Estimated by a model fitted to DFT

According to ML-estimated DFT-HSE06, Ta on Hf's site next to interstitial C in HfO2 (Pca21) (remark: shallow levels aren't counted) has a transition level below conduction band (-3/-5) of 0.48 eV.